Surrogate-model predictions

formula & symmetry & case & functional & migration barrier [eV] \\
\hline
SiC & F-43m & In migration by the vacancy mechanism, 3C, on Si's site, paired with a vacancy of Si, charge 0 & surrogate DFT (r2SCAN) & 5.49 \\
rutile germanium oxide & - & Pd(i) diffusion, q=+4 & ML-DFT (r2SCAN) & 1.98 \\
zinc(II) oxide & - & N(i) diffusion, q=0 & surrogate DFT (r2SCAN) & 1.64 \\
rock-salt titanium monocarbide & - & vacancy-mediated potassium diffusion on the carbon sublattice & estimated DFT (r2SCAN) & 4.66 \\
C & Fd-3m & Cr migration by the interstitial mechanism, diamond-cubic, charge +1 & surrogate DFT (r2SCAN) & 2.05 \\
rutile titania & - & vacancy-mediated fluorine diffusion on the oxygen sublattice, q=+3 & ML-DFT (r2SCAN) & 0.94 \\
gallium(III) arsenide & - & vacancy-mediated carbon diffusion on the arsenic sublattice, q=-2 & ML-estimated hybrid DFT (HSE06) & 2.59 \\
α-quartz silicon dioxide & - & Se(i) diffusion, q=-2 & ML-estimated DFT (r2SCAN) & 0.46 \\
BeO & P63mc & Ga migration by the vacancy mechanism, wurtzite, on Be's site, paired with a vacancy of Be, charge -1 & surrogate DFT (r2SCAN) & 1.99 \\
BN & P63/mmc & Pt migration by the interstitial mechanism, hexagonal, charge +2 & surrogate hybrid DFT (HSE06) & 0.63 \\
cadmium telluride & - & Zr(i) diffusion, q=+1 & surrogate hybrid DFT (HSE06) & 1.26 \\
zinc telluride & - & Ge(i) diffusion, q=-2 & ML-DFT (r2SCAN) & 0.88 \\
cuprite dicopper oxide & - & Ga(i) diffusion, q=+3 & surrogate DFT (r2SCAN) & 0.55 \\
ordered zinc-blende In0.5Ga0.5As & - & Li(i) diffusion, q=+1 & ML-estimated DFT (r2SCAN) & 0.47 \\
La2O3 & P-3m1 & P migration by the vacancy mechanism, hexagonal, on O's site, paired with a vacancy of O, charge +3 & estimated hybrid DFT (HSE06) & 1.27 \\
bixbyite yttrium(III) oxide & - & B(i) diffusion, q=+3 & ML-DFT (r2SCAN) & 2.02 \\
fluorite-type cobalt disilicide & - & vacancy-mediated chromium diffusion on the silicon sublattice & ML-estimated DFT (r2SCAN) & 1.95 \\
polar orthorhombic hafnium dioxide & - & Sc(i) diffusion, q=+3 & ML-DFT (r2SCAN) & 2.49 \\
magnesia & - & Na(i) diffusion, q=+1 & estimated DFT (r2SCAN) & 1.07 \\
bixbyite indium sesquioxide & - & vacancy-mediated antimony diffusion on the indium sublattice, q=-1 & estimated hybrid DFT (HSE06) & 2.85 \\
zircon-type hafnium orthosilicate & - & Lu(i) diffusion, q=+1 & surrogate DFT (r2SCAN) & 0.41 \\
LaAlO3 & R-3c & Hf migration by the interstitial mechanism, rhombohedral, charge +4 & estimated DFT (r2SCAN) & 2.99 \\
ordered ferroelectric Hf0.5Zr0.5O2 & - & N(i) diffusion, q=-1 & ML-estimated DFT (r2SCAN) & 0.89 \\
ZrO2 & P21/c & Mo migration by the interstitial mechanism, monoclinic, charge +1 & ML-predicted DFT (r2SCAN) & 2.66 \\